Surrogate-model predictions for materials that may not exist:

## C16H12Cl2O2S in P-1
ML-r2SCAN shifted to the HSE06 gap results
absorption threshold for vertical transitions at α = 1 μm⁻¹: 4.15 eV

## Hf2Zr4In2SO in Cmcm
ML-r²SCAN results
C66: 68.6 GPa